PtNaCsF6 (P312) was studied in ML-DFT-r2SCAN, where its average electron effective mass equals 16.8 m₀.

ReHfRbN4 (R-3m) was studied in ML-r²SCAN+rVV10, where its average electron effective mass equals 1.08 m₀.

Within ML-r²SCAN+rVV10, CdCaKBr5 (C2/c) is found to have an average electron effective mass of 0.45 m₀.

Within ML-r²SCAN+U, CrLuO4 (I4122) is found to have an average electron effective mass of 4.1 m₀.

Ag3RhP2O8 (P-1) was studied in ML-r²SCAN+U, where its average electron effective mass equals 0.65 m₀.

VGaSi22O48 (C2) was studied in ML-DFT-r2SCAN, where its average electron effective mass equals 45 m₀.

Within ML-r²SCAN+rVV10, CdO2F2 (C2/m) is found to have an average electron effective mass of 6.8 m₀.

ScMgKCl6 (P-31c) was studied in ML-r²SCAN+rVV10, where its average electron effective mass equals 22.7 m₀.

Within ML-DFT-r2SCAN, TaNpNa2O6 (Fm-3m) is found to have an average electron effective mass of 3.1 m₀.

U2NaO4F5 (Cmcm) was studied in ML-DFT-r2SCAN, where its average electron effective mass equals 30 m₀.

Within ML-r²SCAN+rVV10, Tb3ScO6 (Cmc21) is found to have an average electron effective mass of 2.22 m₀.

Ca5TiN4F2 (Amm2) was studied in ML-DFT-r2SCAN, where its average electron effective mass equals 0.64 m₀.

PaInGe2O8 (I-4m2) was studied in ML-r²SCAN+U, where its average electron effective mass equals 13.0 m₀.

Within ML-DFT-r2SCAN, Hf6MgY2O16 (R-3) is found to have an average electron effective mass of 2.9 m₀.

Within ML-r²SCAN+U, Co8Ga8I5Cl35 (I222) is found to have an average electron effective mass of 32 m₀.

Li2Cs2P2S6 (C2/m) was studied in ML-r²SCAN+rVV10, where its average electron effective mass equals 0.67 m₀.